SrScBi2 intermetallic (C2/m)
functional: ML-r²SCAN+rVV10
imaginary part of the dielectric constant at a wavelength of 633 nm: 12.2

barium silver iodide (BaAg6I2) (P4/mmm)
functional: ML-r²SCAN
imaginary part of the dielectric constant at a wavelength of 633 nm: 9.9

GaOsSn (I4mm)
functional: ML-r²SCAN
imaginary part of the dielectric constant at a wavelength of 633 nm: 11.2

Ni2P2IrRh3 (P-42m)
functional: ML-r²SCAN
imaginary part of the dielectric constant at a wavelength of 633 nm: 23.6

CaYb7Ta14Pd intermetallic (Fd-3m)
functional: ML-r²SCAN
imaginary part of the dielectric constant at a wavelength of 633 nm: 21.2

magnesium silver germanide (MgAg2Ge) (P4/mmm)
functional: ML-r²SCAN
imaginary part of the dielectric constant at a wavelength of 633 nm: 20.1

AlZr9Sn2 intermetallic (P4/mmm)
functional: ML-r²SCAN
imaginary part of the dielectric constant at a wavelength of 633 nm: 20.1

Re6OsPt intermetallic (P-6m2)
functional: ML-r²SCAN
imaginary part of the dielectric constant at a wavelength of 633 nm: 27.9